compound & space group & system & functional & remark & result \\
\hline
Lu$_5$Si$_3$/Si(111) interface, with Cl segregation & - & - & ML-r²SCAN & - & interfacial energy γ -0.05 J m-2 \\
sanbornite (barium disilicate) & - & K dopant on a Ba site & ML-r2SCAN with HSE06 band edges & further charges may be stable & acceptor ionization energy (0/1-) 1.78 eV \\
HoPd6Si6 & Immm, No. 71 & (001)-oriented surface & an ML model of the study of adsorption in HSE06 (starting from r2SCAN's structures) & - & ΔE_H* (HSE06) -0.40 eV \\
amorphous Hf$_{0.54}$Al$_{0.23}$Sr$_{0.23}$O$_{0.989}$N$_{0.444}$ & - & - & ML-r2SCAN with HSE06's shift & a learned potential made the glass; this method failed a lab check & predicted E$_{Tauc}$ 3.80 eV \\
YCu$_5$(10-10) (P6/mmm)/SnS$_2$(0001) (P-3m1) & - & - & ML-r2SCAN+rVV10 & this method failed a lab check & work of separation W$_{sep}$ 2.91 J m-2 \\
interface of Ca$_{0.5}$Pb$_{0.5}$Zr$_{0.5}$Hf$_{0.5}$O$_3$ with LaGaO$_3$ on a (001) SrZr$_{0.5}$Ti$_{0.5}$O$_3$ substrate & - & - & an ML model of a dielectric-dependent hybrid + spin-orbit coupling & this method failed a lab check & CBO (LaGaO$_3$ − Ca$_{0.5}$Pb$_{0.5}$Zr$_{0.5}$Hf$_{0.5}$O$_3$) -0.04 eV \\
Mg2ZrTi2Bi24O44 & Cc & Bi and Ti on each other's sites, charge: 0 & ML-r²SCAN & - & energy cost of swapping two nearby atoms 1.20 eV \\
Sr-Y-Ni-Ir compound Sr$_2$Y$_4$Ni$_2$Ir & C2/m & - & ML-r²SCAN & - & formation enthalpy -0.28 eV atom⁻¹ \\